Estimates for ideal, clean interfaces

Formula	Functional	Remark	Work of separation [J/m²]
tetragonal ZrS (001) deposited on CaFe2O4-type SrIn2O4 (001)	ML-r²SCAN+rVV10	this method failed a lab check: work of separation	1.06
orthorhombic Ag3Sn (100) deposited on orthorhombic Pt2Ge3 (100)	ML-r²SCAN+rVV10	-	2.08
orthorhombic Co2Si (001) deposited on fcc Pb (100)	ML-r²SCAN+rVV10	-	1.98
hexagonal ZrB2 (10-11) deposited on tetragonal HfO2 (100)	ML-r²SCAN+rVV10	this method failed a lab check: work of separation	1.84
I-4 ZnAl2Se4(100) on Ibam Na3AgO2(001)	ML-r²SCAN+rVV10	-	0.43
C15 LuIr2 (111) deposited on hexagonal WSe2 (0001)	ML-r²SCAN+rVV10	this method failed a lab check: work of separation	0.99
P63/mmc Ta3AlC2(0001) on Pmc21 AlGaN2(110) [wurtzite (10-10)]	ML-r²SCAN+rVV10	this method failed a lab check: work of separation	3.89
Pm-3m BaNbO3(100) on P-3m1 Ag2F(10-10)	ML-r²SCAN+rVV10	-	2.13